Surrogate-model predictions

We ran ML-predicted r2SCAN on Mo_Si + V_Si complex in fluorite-type CoSi2 and found that its migration barrier is 2.17 eV.